In2Ge3O9 (P63/m), v_Ge, in the growth limit that most favours this defect by ML-r²SCAN with HSE06 band edges (remark: further charges may be stable) → formation energy in the -1 charge state with the Fermi level at the valence band maximum 8.67 eV
SrLaGaZrO6 (Pc), Hf_La, in the growth limit that most favours this defect by ML-r²SCAN with HSE06 band edges (remark: further charges may be stable) → formation energy in the -1 charge state with the Fermi level at the valence band maximum 8.26 eV
Mn2SnS6 (C2/m), Mn vacancy, in the growth that favours it most by ML-r²SCAN+rVV10 with HSE06 band edges (remark: further charges may be stable) → formation energy in the -1 charge state with the Fermi level at the valence band maximum 3.08 eV
MgSiSb2 (Pna21), Si_Sb, in the growth limit that most favours this defect by ML-r²SCAN with HSE06 band edges (remark: further charges may be stable) → formation energy in the -1 charge state with the Fermi level at the valence band maximum 1.70 eV